Estimates for ideal, clean interfaces

When Cmcm HfSi2(001) on Pnma IrGe(011) is calculated with surrogate r2SCAN+rVV10, the work of separation is 2.7 J/m². When Pnma SrHfO3(010) on I-42d ZnGeAs2(100) is calculated with surrogate r2SCAN+rVV10, the work of separation is 1.2 J/m². We ran surrogate r2SCAN+rVV10 on Pa-3 RuS2(100) on Fm-3m YN(100) and found that its work of separation is 0.9 J/m². We ran surrogate r2SCAN+rVV10 on a Ti3AlC2(0001) (P63/mmc)/SiC2N4(111) (Pn-3m) junction (remark: this method failed a lab check: work of separation) and found that its work of separation is 2.5 J/m². When a Ti5Al2C3(0001) (R-3m)/YRh2(110) (Fd-3m) junction is calculated with surrogate r2SCAN+rVV10, the work of separation is 4.4 J/m². When a LaS(100) (Fm-3m)/BaSb2O6(11-20) (P-31m) junction is calculated with surrogate r2SCAN+rVV10 (remark: this method failed a lab check: work of separation), the work of separation is 2.7 J/m². We ran surrogate r2SCAN+rVV10 on an YSi(001) (Cmcm)/MgGeN2(100) (Pna21) junction (remark: this method failed a lab check: work of separation) and found that its work of separation is 2.4 J/m². We ran surrogate r2SCAN+rVV10 on a Zr3O(10-11) (R-3c)/Ag(110) (Fm-3m) junction and found that its work of separation is 2.5 J/m². When a Nb6C5(11-1) (C2/m)/HfH2(101) (I4/mmm) junction is calculated with surrogate r2SCAN+rVV10, the work of separation is 3.3 J/m². When Ibam Ba2ZnSb2(011) on P-3m1 Ge2As2Te5(0001) is calculated with surrogate r2SCAN+rVV10, the work of separation is 0.5 J/m². We ran surrogate r2SCAN+rVV10 on a Cu3Au(111) (Pm-3m)/Rh2P(111) (Fm-3m) junction and found that its work of separation is 2.5 J/m². We ran surrogate r2SCAN+rVV10 on a V3Ge(100) (Pm-3n)/Pd3Sn(111) (Pm-3m) junction and found that its work of separation is 3.3 J/m².